ML-r2SCAN with HSE06 band edges predicts that HfMo$_2$/AlGaN$_2$(000$\bar{1}$) (remark: this method failed a lab check) has a Schottky barrier Φ$_n$ of 1.20 eV.
ML-DFT-r2SCAN gives a-ZrO$_2$ covered by largely disordered Al$_3$Hf, with 4.5 interfacial O atoms per nm² (remark: a learned potential made the glass) a W$_{sep}$ (unrelaxed) of 3.30 J/m².
ML-r2SCAN+rVV10 gives amorphous Ge27Sb28Te45 (remark: a learned potential made the glass) a material density of 5.73 g/cm3.
ML-DFT-r2SCAN gives the (0001) facet of Lu$_6$Hf$_5$Ti$_5$Co$_{16}$ (No. 166) a ΔE_H* (r2SCAN) of -0.93 eV.
an ML model of a learned potential predicts that amorphous Si$_{24.1}$Al$_{15.4}$O$_{38.7}$N$_{21.8}$ has a mass density ρ$_m$ of 2.75 g/cm3.
ML-DFT-r2SCAN predicts that Tc in W at 600 K has a free energy of solute segregation to grain boundaries of -0.63 eV.
ML-r2SCAN with HSE06's shift predicts that amorphous Zr$_{32.8}$Al$_{4.9}$O$_{41.1}$N$_{21.2}$ (remark: a learned potential made the glass; this method failed a lab check) has a predicted Tauc optical gap of 3.36 eV.
ML-r2SCAN+rVV10 predicts that Ge$_{14}$H$_{16}$S$_4$ (No. 2) has a conduction-band effective mass of 0.71 m_0.
ML-DFT-r2SCAN gives Ac$_2$MoO$_6$ (No. 121) an optical permittivity ε$_{opt}$ of 3.65.
ML-r2SCAN with HSE06 band edges gives Nb on Si's site in SiC (P63mc) (remark: further charges may be stable) a (0/+) charge transition level above the VBM of 1.95 eV.
ML-r2SCAN+D3 predicts that amorphous Ge24Sb5S42Se29 (remark: a learned potential made the glass) has an E$_{form}$ of -0.19 eV atom⁻¹.
ML-DFT-HSE06 gives P vacancy in MgP2 (P43212) (remark: further charges may be stable) a (-/0) charge transition level above the VBM of 1.34 eV.